Calculated results with some random noise added

## Si, Bi_Si-V_Si pair in charge state +1, diamond-cubic
approximate r2SCAN results
remark: r2SCAN's barrier changed by -0.30 eV from the smaller supercell to the larger, so it may not be converged in the cell's size; In r2SCAN, at the lowest form, the triplet lies only +0.11 eV from the closed shell before it relaxes, and it has a path only in the smaller cell
diffusion barrier (in all three dimensions): 1.92 eV

## ZrO2 in P21/c, 0 state of diffusing Sn interstitials, monoclinic
approximate HSE06 results
hopping barrier for long-range diffusion (along [1 0 1]): 1.86 eV

## InP in F-43m, Cl in interstitial configuration [+1], zinc-blende
approximate r2SCAN results
migration enthalpy (in all three dimensions): 1.45 eV

## HfO2 in Pca21, La_Hf-V_Hf pair, q = -5, polar orthorhombic
approximate HSE06 results
remark: The r2SCAN search in 96 sites also met a path whose top is at only about 2.7 eV
hopping barrier for long-range diffusion (within the (0 1 0) plane): 2.97 eV

## ZnSe, interstitial Ge atom [0], zinc-blende
approximate r2SCAN results
migration energy (in all three dimensions): 0.58 eV

## Al, vacancy-mediated W_Al (V_Al partner), fcc
approximate r2SCAN results
migration enthalpy (in all three dimensions): 2.99 eV

## wurtzite ZnO, Fe in interstitial configuration in charge state +2, unpaired electrons: 4
approximate HSE06 results
migration energy (within the (0 0 1) plane): 0.51 eV

## GaP in F-43m, Pd migration by the interstitial mechanism, zinc-blende, charge 0
approximate r2SCAN results
energy barrier for diffusion (excluding formation) (in all three dimensions): 0.87 eV

## WSe2 in P63/mmc, interstitial Mg atom carrying total charge +2, bulk 2H
approximate r2SCAN results
migration enthalpy (within the (0 0 1) plane): 0.95 eV

## La2O3 in P-3m1, interstitially diffusing Ar in the 0 charge state, hexagonal
approximate HSE06 results
migration barrier (within the (0 0 1) plane): 0.54 eV

## HfZrO4 in Pc, diffusing Ga interstitials in the +1 charge state, ordered ferroelectric
approximate r2SCAN results
activation energy for migration (along [1 0 0]): 2 eV

## Pt in Fm-3m, Re substituting Pt and migrating via a Pt vacancy, fcc
approximate r2SCAN results
migration barrier (in all three dimensions): 2.48 eV

## GaN, interstitial Ti atoms in the +3 charge state, wurtzite, unpaired electrons: 1
approximate r2SCAN results
hopping barrier for long-range diffusion (within the (0 0 1) plane): 1.7 eV

## Si3N4 in P63/m, Li in interstitial configuration, q = +1, β-phase
approximate r2SCAN results
migration enthalpy (along [0 0 1]): 0.1 eV

## YF3, Mo_int, q = +2, orthorhombic, unpaired electrons: 2
approximate HSE06 results
migration barrier (along [0 1 0]): 2.07 eV

## Al2O3 in R-3c, N migration by the interstitial mechanism, corundum, charge -3
approximate HSE06 results
migration barrier (in all three dimensions): 2.45 eV